Neural-network predictions for possibly hypothetical materials

## SrCa₂TeC₃ (space group Cc, No. 9), In interstitial defect (Inᵢ)
an ML model of the study of a defect (r2SCAN, against HSE06's band edges) results
remark: further charges may be stable
defect formation energy (DFE) with EF at the center of the band gap, under defect-favoring growth conditions: 2.57 eV

## ordered Sn₀.₅Ge₀.₅Te (space group Pnma, No. 62), vacant Ge site (VGe), under the most favorable growth conditions for the defect
ML-r2SCAN+rVV10 with HSE06 band edges results
remark: further charges may be stable
E_form (EF at midgap): -0.17 eV

## Ca₃ZnPtO₆ (space group R3̄c, No. 167), vacant Pt site (VPt), under the most favorable growth conditions for the defect
ML-r2SCAN with HSE06 band edges results
remark: further charges may be stable
E_form (EF at midgap): 1.75 eV

## Sr₄Hf₃SnO₁₂ (space group P1̄, No. 2), substitutional F on the O site (FO), under the most favorable growth conditions for the defect
ML-r2SCAN with HSE06 band edges results
remark: further charges may be stable
E_form (EF at midgap): 0.48 eV

## HgBe₂Se₃ (space group Cc, No. 9), Se self-interstitial (Seᵢ), under the most favorable growth conditions for the defect
ML-r2SCAN+rVV10 with HSE06 band edges results
remark: further charges may be stable
E_form (EF at midgap): 2.54 eV

## LaPO₄ (space group C2/c, No. 15), H interstitial defect (Hᵢ)
an ML model of the study of a defect (r2SCAN, against HSE06's band edges) results
remark: further charges may be stable
defect formation energy (DFE) with EF at the center of the band gap, under defect-favoring growth conditions: 1.62 eV

## ordered MoSe₁.₅S₀.₅ (space group P3m1, No. 156), substitutional Re on the Mo site (ReMo), under the most favorable growth conditions for the defect
ML-r2SCAN+rVV10 with HSE06 band edges results
remark: further charges may be stable
E_form (EF at midgap): 0.49 eV

## β-Bi₂O₃, substitutional Br on the O site (BrO), under the most favorable growth conditions for the defect
ML-r2SCAN with HSE06 band edges results
remark: further charges may be stable
E_form (EF at midgap): 0.62 eV